Machine-learning estimates, not calculations

compound & case & method & result \\
\hline
cassiterite (SnO2) & substitutional Nb on the Sn site adjacent to an extra Li atom between lattice sites & estimated HSE06 & binding energy of the pair in charge state +2 -0.27 eV \\
zinc-blende InP & As_In-O_P complex & ML-predicted HSE06 & binding energy for all-neutral constituents 1.18 eV \\
α-CaF2 & complex of Ga substituting for Ca and substitutional Se on the F sublattice & ML-predicted HSE06 & energy gain upon Ga_Ca(+1) + Se_F(+1) → Ga_Ca–Se_F(+2) 0.74 eV \\
germanium & Ag_Ge substitution paired with N at a Ge site & ML-predicted HSE06 & fixed-charge binding energy for Ag_Ge(-1) + N_Ge(+1) → Ag_Ge–N_Ge(0) 1.65 eV \\
β-Ga2O3 & complex of a single As atom replacing Ga and substitutional Fe on the Ga site at nearest-neighbour separation & ML-predicted HSE06 & binding energy of the neutral pair 0.03 eV \\
wurtzite AlN & Li on Al's site next to interstitial O & ML-estimated HSE06 & binding energy for E_F pinned at mid-gap 0.84 eV \\
In0.5Ga0.5As, with In and Ga in alternate (001) planes (the real alloy is mostly random) & N at an As site beside a Lu atom occupying a Ga site & surrogate HSE06 & binding energy (positive if they attract) (Lu_Ga(0) + N_As(0) → Lu_Ga–N_As(0)) 0.59 eV \\
diamond (C) & single H interstitial next to interstitial N & ML-predicted HSE06 & association energy for H_i(+1) + N_i(0) → H_i–N_i(+1) 2.8 eV \\